Machine-learning estimates, not calculations

formula  symmetry  system  theory  result
In0.5Ga0.5As, with In and Ga in alternate (001) planes (the real alloy is mostly random)  -  tungsten replacing a gallium atom beside magnesium at a gallium site  ML-HSE06  binding energy associated with Mg_Ga(-1) + W_Ga(+2) → Mg_Ga–W_Ga(+1) 0.49 eV
baddeleyite-type HfO2  -  1NN complex of one Na atom in an interstitial position with In occupying one Hf site  ML-estimated HSE06  E_B (neutral) 5.45 eV
wurtzite AlN  -  O_N substitution paired with a P_Al substitution  ML-HSE06  binding energy of the +1 complex 1.28 eV
sinoite (Si2N2O)  -  Cu substituting for Si immediately neighbouring Al occupying one Si site  ML-HSE06  binding energy of the neutral pair 0.64 eV
cubic GaAs  -  As_Ga-Re_Ga pair  ML-HSE06  reaction energy gain for As_Ga(+1) + Re_Ga(+1) → As_Ga–Re_Ga(+2) 0.12 eV
alpha-Al2O3  -  nearest-neighbor pair of Y at an Al site and S at an O site  estimated HSE06  binding energy of the pair in charge state +1 0.5 eV
bixbyite In2O3  -  nearest-neighbor pair of N replacing an O atom and Ga at an O site  surrogate HSE06  binding energy for E_F pinned at the conduction band's bottom 0.91 eV
β-Si3N4  -  complex of Y at a Si site and a vacant Si site  surrogate HSE06  binding energy with the Fermi level at the conduction band's bottom -0.86 eV
silicon  -  Te on Si's site next to interstitial K  estimated HSE06  stabilization energy of the pair in Te_Si(+1) + K_i(+1) → Te_Si–K_i(+2) -0.21 eV
monoclinic Ga2O3  -  single Li interstitial as a nearest neighbour of substitutional Hf on the Ga site  ML-predicted HSE06  binding energy (positive if they attract) (between neutral defects) -0.39 eV
tetragonal SrTiO3  I4/mcm  interstitial N paired with one Zr atom in place of a host Sr atom at nearest-neighbour distance  ML-predicted HSE06  stabilization energy of the pair in Zr_Sr(+2) + N_i(+1) → Zr_Sr–N_i(+3) 0.45 eV
2H-MoS2  P63/mmc  Se occupying one S site paired with the S interstitial at nearest-neighbour distance  ML-HSE06  fixed-charge binding energy for Se_S(0) + S_i(-2) → Se_S–S_i(-2) 0.04 eV
4H-SiC  -  As_Si-Au_Si complex  surrogate HSE06  charge-conserving binding energy for As_Si(+1) + Au_Si(-1) → As_Si–Au_Si(0) 0.59 eV
rutile GeO2  P42/mnm  Ba-on-Ge substitution immediately neighbouring a single Be atom replacing Ge  ML-HSE06  binding energy of the complex formed via Ba_Ge(0) + Be_Ge(-1) → Ba_Ge–Be_Ge(-1) 2.12 eV
diamond (C)  -  Hf-on-C substitution immediately neighbouring the Sn-on-C substitution  ML-predicted HSE06  binding energy (attraction positive) for Hf_C(0) + Sn_C(0) + 2 e⁻ → Hf_C–Sn_C(-2) -1.33 eV
rutile SnO2  -  molybdenum substituting for tin next to a Zn_Sn substitution  ML-HSE06  binding energy (positive if they attract) (Mo_Sn(+2) + Zn_Sn(-1) → Mo_Sn–Zn_Sn(+1)) 1.53 eV
monoclinic ZrO2  P21/c  N_O-O_i complex  surrogate HSE06  pair binding energy at total charge -1 0.54 eV
low quartz (SiO2)  -  N_i defect directly beside Ga at a site normally held by Si  ML-HSE06  Fermi-level-dependent binding energy at the conduction band's bottom -1.19 eV
alpha-GaN  -  W-on-Ga substitution and Sc at a site normally held by Ga on neighbouring sites  surrogate HSE06  pair binding energy at total charge +2 0.15 eV
hafnon (HfSiO4)  -  nearest-neighbour configuration of F substituting for O and a single Ta atom replacing Hf  ML-HSE06  binding energy of the +2 complex -0.4 eV
α-SnO  P4/nmm  Mg_Sn-Li_i complex  ML-predicted HSE06  binding energy associated with Mg_Sn(-2) + Li_i(+1) → Mg_Sn–Li_i(-1) 0.7 eV
zincite (ZnO)  -  Fe_Zn-V_O complex  estimated HSE06  binding energy of the neutral pair 0.15 eV
zinc-blende GaSb  -  Se substituting for Sb as a nearest neighbour of the Li_Ga substitutional defect  estimated HSE06  neutral binding energy 1.72 eV
cubic CdTe  -  In on Cd's site next to Sr on Cd's site  ML-estimated HSE06  pair binding energy for a Fermi level at the conduction band's bottom 0.03 eV